# Predictions of a model fitted to DFT for known or invented materials

Compound & Theory & Remark & Result \\
\hline
InGaAs (18.75% In)–HgSe heterointerface, (001) orientation, at the in-plane lattice constant of InP & ML-HSE06 + SOC & this method failed a lab check & VBO (In$_{0.1875}$Ga$_{0.8125}$As − HgSe) 0.15 eV \\
InAs/In0.5625Al0.4375Sb on GaSb(001) & ML-HSE06 + SOC & this method failed a lab check & VBO (InAs − In$_{0.5625}$Al$_{0.4375}$Sb) -0.60 eV \\